Estimated by a model fitted to DFT

formula & theory & remark & result \\
\hline
Pm-3m ScPt(110) on C2/m In2Si2O7(010) & estimated r²SCAN+rVV10 & this method failed a lab check: work of separation & work per unit area to separate the interface into two free surfaces 2.76 J/m^2 \\
Pd(001)/Re-terminated ReB$_{2}$(0001) stack & estimated r²SCAN+rVV10 & this method has passed no lab check, and failed one on pairs that react & reversible work per unit area to separate the interface into two free surfaces 4.56 J/m^2 \\
cubic SrCl$_{2}$(110) with a cubic YZn(100) overlayer & estimated r²SCAN+rVV10 & this method failed a lab check: work of separation & work per unit area to separate the interface into two free surfaces 0.7 J/m^2 \\
cubic GaSb(100) with a rock-salt LiI(100) overlayer & estimated r²SCAN+rVV10 & - & work per unit area to separate the interface into two free surfaces 0.44 J/m^2 \\
zinc-blende ZnTe(110) with a cubic Na$_{2}$Se(111) overlayer & estimated r²SCAN+rVV10 & - & work per unit area to separate the interface into two free surfaces 0.22 J/m^2 \\
monoclinic HfO$_{2}$(11$\bar{1}$) with an orthorhombic AuSn$_{4}$(010) overlayer & estimated r²SCAN+rVV10 & this method failed a lab check: work of separation & work per unit area to separate the interface into two free surfaces 0.6 J/m^2 \\
Pm-3m SrMg(100) on C2/m CoGe(110) & estimated r²SCAN+rVV10 & - & work per unit area to separate the interface into two free surfaces 2.46 J/m^2 \\
rhombohedral Sb(01$\bar{1}$5) with an orthorhombic CrB(010) overlayer & estimated r²SCAN+rVV10 & - & work per unit area to separate the interface into two free surfaces 2.56 J/m^2 \\